Estimates, from a fitted model

# ML-estimated Young's modulus E [GPa]; ML-estimated hardness [GPa]
Ce2Ru2BSi2: 142, 8
hexagonal Ta-Mn compound Ta0.08Mn2.92 [P6_3/mmc]: 202, 7.2
Sc-Mo compound ScMo2: 153, 5.5
orthorhombic Ca-Mn-In compound CaMn2In8 [Pbam]: 78, 2.0
orthorhombic MnZr4S4N8 [Cmcm]: 135, 7.7
Nd4Mn2Cd0.9603Ba0.0097Si4: 120, 5.8
Er2Rh2C3: 165, 7.2
zirconium oxide Zr2O: 220, 9
Li0.85Cu0.15H2N: 45.5, 2.4
Y-La compound Y0.84La0.16: 55, 0.49
scandium boride Sc4B3: 159, 8
LuAl3Pt: 164, 7.2
Ge0.91Sn0.09: 104, 5.7
Hf0.17Zr0.83C0.94: 405, 25
La-Al-Ni compound LaAl0.06Ni4.94: 162, 4.8
Nb2CPt: 281, 6.8